At the ML-DFT (r2SCAN) level, the In5Ca2 (100) surface (Ibam) shows a surface energy per unit area of 0.63 J/m^2.

At the ML-r²SCAN+rVV10 level, AlAs (110) [F-43m] covered by CaS (100) [Fm-3m] (remark: this method failed a lab check) shows an ideal work of separation (W_sep) of 0.43 J/m^2.

At the ML-r²SCAN+U level, Mg2FeRuO6 (R3) shows a hole mass of 3.7 m₀.

At the ML model of the study of a defect (r²SCAN, against HSE06's band edges) level, the H_i defect in IrSc3O6 (R-3) (remark: further charges may be stable) shows a defect formation energy at mid-gap under the most favorable growth conditions of 2.03 eV.

At the ML-DFT (r2SCAN) level, Rh6MoSc (P4/mmm) shows a shear modulus G of 143 GPa.

According to ML-DFT (r2SCAN), V2NaK3O7 (Imm2) has a predicted E_gap of 3.78 eV.

At the ML-DFT (r2SCAN) level, ordered Ba0.25Sr0.5Ca0.25 (F-43m) shows a predicted E_gap of 0.00 eV.

At the ML-r²SCAN+rVV10 level, the (010) surface of InSbO4 (P2/m) shows a surface energy per unit area of 1.31 J/m^2.

According to ML-r²SCAN+rVV10 with HSE06 band edges, a Li3N (10-10) [P6/mmm]/La2O3 (110) [Ia-3] junction has a valence band offset (Li3N relative to La2O3) of 2.27 eV.

At the ML-GW (G0W0 from r²SCAN) level, Mg(NO3)2 (Pca21) shows a predicted E_gap of 7.88 eV.

According to ML-hybrid DFT (HSE06), amorphous Si0.72Ge0.17As0.11 (remark: a learned potential made the glass) has a predicted band gap excluding tail states of 1.98 eV.

According to ML-DFT (r2SCAN), In5Pd2Ba (Immm) has a predicted E_gap of 0.00 eV.

According to ML-r²SCAN+rVV10, the Ir2MgSi (111) surface (Fm-3m) has a surface energy per unit area of 2.11 J/m^2.

At the ML-r²SCAN+rVV10 level, K6Ge14Au6Se25 (P6_3) shows a predicted E_gap of 1.28 eV.

At the ML-DFT (r2SCAN) level, YCoZn4 (F-43m) shows a predicted E_gap of 0.00 eV.

According to ML-r²SCAN+rVV10 with HSE06 band edges, a ZnGa2Se4 (100) [I-4]/GaAs (110) [F-43m] junction has a valence band offset (ZnGa2Se4 relative to GaAs) of -1.13 eV.

According to ML-r²SCAN+rVV10, amorphous Nb0.72Zr0.17Sc0.11O2.3 (remark: a learned potential made the glass) has a formation energy E_f of -3.06 eV atom⁻¹.

According to ML-DFT (r2SCAN), TiY3Ba3Ge4 (P-3m1) (remark: without LO-TO splitting) has a highest optical phonon frequency at Γ of 220 cm-1.

At the ML-DFT (r2SCAN) level, the TcNaO3 (111) surface (Pn-3) shows a surface energy per unit area of 0.80 J/m^2.

At the ML-r²SCAN+rVV10 level, amorphous Sr0.33Si0.32Zn0.21Hf0.14O1.46 (remark: a learned potential made the glass) shows a modulus of elasticity in tension of 74 GPa.

According to ML-r²SCAN+rVV10, Mn2Tl3Na7 (Cmmm) has an E_form of -0.02 eV atom⁻¹.

At the ML-r²SCAN+rVV10 level, the (110) surface of C19H15N3OS (P21) shows a surface energy per unit area of 0.12 J/m^2.

According to ML-r²SCAN+rVV10 with HSE06 band edges, TaRu (110) [P4/mmm]/SnO2 (110) [P4_2/mnm] (remark: this method failed a lab check) has an n-SBH of -0.45 eV.

At the ML-hybrid DFT (HSE06) level, the In3AsSe6 (001) surface (Cm) (from the bulk band edges) shows an ionisation energy of 5.80 eV.

According to ML-DFT (r2SCAN), the (10-14) surface of Pt3Cu (R-3m) has a work function of 5.47 eV.

At the ML-r²SCAN with HSE06 band edges level, the Si (111)/CrSi interface, with interfacial In (remark: this method failed a lab check) shows an n-SBH of 0.52 eV.

According to ML-DFT (r2SCAN), Sr6ScGa(BO3)6 (R-3) (remark: without LO-TO splitting) has a highest optical phonon frequency at Γ of 1340 cm-1.

At the ML-DFT-PBEsol level, Tl3Nb3Mg4Ca10O26 (P2_1/m) shows a predicted E_gap of 1.93 eV.

According to ML-r²SCAN with HSE06's shift, amorphous Hf0.51Ba0.4La0.09O1.56 (remark: a learned potential made the glass; this method failed a lab check) has a predicted optical band gap E_g from the Tauc plot of 5.23 eV.

At the ML-r²SCAN+D3 level, amorphous Sb18Si18Se64 (remark: a learned potential made the glass) shows a predicted band gap excluding tail states of 1.95 eV.

According to an ML model of a learned potential, amorphous Si19Ge8Se73 has a density (d) of 3.38 g cm⁻³.

According to ML-r²SCAN+rVV10 with HSE06 band edges, Zr (0001) [P6_3/mmc]/SrSb2O6 (11-20) [P-31m] (remark: this method failed a lab check) has an n-SBH of 0.43 eV.